Approximate values from a learned model for real and hypothetical materials (not calculations).

Calculations on Ac3Cd2In3 in Cmcm with ML-r2SCAN meta-GGA yield a predicted bandgap energy of 0.00 eV. With ML-HSE06 hybrid DFT, we obtain for V2RuO5 in Cmcm a predicted bandgap energy of 0.64 eV. With ML-r2SCAN meta-GGA, we obtain for Rh5Pt5Ga5Ti2Hf3 in Immm a predicted bandgap energy of 0.00 eV. Calculations on GaCu4Mg5 in P4/mmm with ML-r2SCAN meta-GGA yield a modulus of rigidity of 32.4 GPa. With ML-r2SCAN meta-GGA, we obtain for NbPd2 in C2/m an electron-phonon resistivity at 300 K of 19.1 μΩ·cm. With ML-r²SCAN and r²SCAN+rVV10, we obtain for NaGeN3H6 in P21/c an electronic part of the relative permittivity (εel) of 2.84. Calculations on a-Sb37As28Se35 with ML-r²SCAN+rVV10 (remark: a learned potential made the glass) yield an elastic modulus (E) of 23.8 GPa. With ML-r²SCANh, we obtain for Al5CuO9 in P-3 (remark: without LO-TO splitting) a highest phonon wavenumber at q = 0 (without LO–TO splitting) of 813 cm-1.